A machine-learned model estimated all of the following values to approximate the stated functional; they are not calculations or measurements. Some random noise has been added.

For a single S interstitial at the interface of Pd (fcc) on Si(111) (remark: an idealized interface), we find the estimated r2SCAN interfacial segregation energy to be -1.5 eV.
For the best-site segregation energy of Mo at an interstitial site at an interface site in the ZrGe/Ge(111) stack (remark: an idealized interface), estimated r2SCAN yields -2.1 eV.
Evaluating the segregation energy per dopant atom for an interface between Y and Si(111) containing the Ti interstitial (remark: an idealized interface) with estimated r2SCAN gives about -0.50 eV.
The estimated r2SCAN data give the dopant segregation energy for the Mo_i defect at the plane of contact between amorphous Si0.7Ge0.3O2 and Si(001) (remark: an idealized interface; a learned potential made the glass) as 0.4 eV.
For substitutional In on the Si site placed at the WNi4-on-Si(001) interface (remark: an idealized interface), we find the estimated r2SCAN interface segregation energy (lowest-energy interface site minus semiconductor bulk site) to be about -1.4 eV.
The estimated r2SCAN functional places the interfacial segregation energy (energy at the preferred interface site, taking the semiconductor interior as zero) for B at an interstitial site at the SiGe(110) face beneath a layer of Ir2Si (remark: an idealized interface) at -2.2 eV.
Within estimated r2SCAN, the segregation energy (best interface site versus semiconductor bulk, negative values favour pile-up) for one Sn atom in place of a host Si atom at the interface that SiGe(110) forms with ZrSi2 (C49) (remark: an idealized interface) comes to -0.18 eV.
The value we adopt for the estimated r2SCAN segregation energy (energy change on moving the dopant from inside the semiconductor to its most stable interface site) of substitutional Mg at the interface between Co (hcp) and Ge(110) (remark: an idealized interface) is -2.1 eV.
The best-site segregation energy that estimated r2SCAN assigns to a single Ag interstitial at the interface that Ge(001) forms with Mo3Ge (remark: an idealized interface) is about -2.5 eV.
Entry for Al occupying one Si site where Al (fcc) meets Si(111) (remark: an idealized interface): estimated r2SCAN segregation energy per dopant atom = about -1.5 eV.
With the estimated r2SCAN functional, the segregation energy (energy change on moving the dopant from inside the semiconductor to its most stable interface site) for P substituting for Ge sitting between the Ti5Si3 film and the Ge(001) surface (remark: an idealized interface) works out to -1.9 eV.
Estimated r2SCAN segregation energy (best interface site versus semiconductor bulk, negative values favour pile-up) for a substitutional Sn atom located at the Si(001)/TiB boundary (remark: an idealized interface): -0.38 eV.
Modelling the Ti_i defect in the interfacial region of Cr/Si(001) (remark: an idealized interface) with estimated r2SCAN, one finds that the segregation energy (energy change on moving the dopant from inside the semiconductor to its most stable interface site) is about -2.4 eV.
For the B-on-Si substitution at the buried interface of Ti3Rh5 (relaxed from COD 1523696)-covered SiGe(110) (remark: an idealized interface), the minimum segregation energy (interface minus semiconductor interior, at the most favourable site) expected from estimated r2SCAN is about -0.21 eV.
The estimated r2SCAN value of the bulk-to-interface segregation energy for an interstitial vanadium atom at the boundary between Si(001) and a film of AuAl2 (remark: an idealized interface) is -2.3 eV.
